{"compound": "CaPt2In3", "space_group": "Pn-3m", "method": "ML-DFT (r2SCAN)", "density of states at the Fermi energy [per eV per atom]": 0.490}
{"compound": "AgIn5", "space_group": "Cmmm", "method": "ML-DFT (r2SCAN)", "density of states at the Fermi energy [per eV per atom]": 0.396}
{"compound": "U5Se2S6", "space_group": "R-3m", "method": "ML-DFT (r2SCAN)", "density of states at the Fermi energy [per eV per atom]": 0.356}
{"compound": "La3Co8Ni", "space_group": "R-3m", "method": "ML-DFT (r2SCAN)", "density of states at the Fermi energy [per eV per atom]": 0.77}
{"compound": "Sc3Al7P4", "space_group": "C2/m", "method": "ML-DFT (r2SCAN)", "density of states at the Fermi energy [per eV per atom]": 0.323}
{"compound": "YSc6Cu4Au", "space_group": "I4mm", "method": "ML-DFT (r2SCAN)", "density of states at the Fermi energy [per eV per atom]": 0.708}
{"compound": "Sc4RuNi", "space_group": "P4/mmm", "method": "ML-DFT (r2SCAN)", "density of states at the Fermi energy [per eV per atom]": 0.623}
{"compound": "PdMnTe4", "space_group": "P2/m", "method": "ML-r2SCAN+rVV10", "density of states at the Fermi energy [per eV per atom]": 0.425}
{"compound": "Ti4Ni2Zn5", "space_group": "P2/m", "method": "ML-DFT (r2SCAN)", "density of states at the Fermi energy [per eV per atom]": 0.607}
{"compound": "Li6Zn8Ge", "space_group": "R-3", "method": "ML-DFT (r2SCAN)", "density of states at the Fermi energy [per eV per atom]": 0.250}
{"compound": "MnRh4In3", "space_group": "Im-3m", "method": "ML-DFT (r2SCAN)", "density of states at the Fermi energy [per eV per atom]": 0.206}
{"compound": "LaIr", "space_group": "C2/m", "method": "ML-r2SCAN+rVV10", "density of states at the Fermi energy [per eV per atom]": 0.413}
{"compound": "NbPd5", "space_group": "Cmmm", "method": "ML-DFT (r2SCAN)", "density of states at the Fermi energy [per eV per atom]": 0.486}
{"compound": "YAg6F12", "space_group": "Pnma", "method": "ML-DFT (r2SCAN)", "density of states at the Fermi energy [per eV per atom]": 0.273}
{"compound": "Nd2Re3Sc5", "space_group": "P4/mnc", "method": "ML-DFT (r2SCAN)", "density of states at the Fermi energy [per eV per atom]": 0.76}
{"compound": "Cr2Au5SiB2", "space_group": "I4mm", "method": "ML-DFT (r2SCAN)", "density of states at the Fermi energy [per eV per atom]": 0.253}